LiF(100)/hexagonal MoTe2(0001) by ML-r²SCAN+rVV10 with HSE06 band edges → valence band discontinuity ΔE_v (positive if higher in LiF) -4.39 eV
PdN4Se5 (P4/mmm) by ML-r2SCAN meta-GGA → modulus of rigidity (G) 7.4 GPa
orthorhombic Fe4I12LiNa3 (Cmcm) by ML-r²SCAN+U+rVV10 and PBEsol+U → electronic part of the relative permittivity (ε_el) 5.01
orthorhombic NbO32Zr15 (I222), neutral V_O, oxygen chemical potential at its upper limit by ML-r2SCAN meta-GGA → E_f 5.65 eV
monoclinic Gd4O15Sr6Y2 (C2), Ca_Y by ML-DD-RSH-CAM (remark: further charges may be stable) → transition level ε(1+/0) measured from the VBM 1.25 eV
Ga6WSe12 (R-3), Ga migration by the vacancy mechanism, charge: 3, path: the easiest by ML-HSE06 on a learned potential's paths → migration barrier 0.97 eV
CaZrxSn1−xO3 (x = 0.25)/BaTixGe1−xO3 (x = 0.25) on a (001) Ba0.5Ca0.5ZrO3 substrate by an ML model of a dielectric-dependent hybrid with spin–orbit coupling (remark: this method failed a lab check) → valence band discontinuity ΔE_v (positive if higher in CaZr0.25Sn0.75O3) -0.86 eV
monoclinic CuH10C10P2O2I (C2) by ML-HSE06 hybrid DFT → predicted bandgap 3.08 eV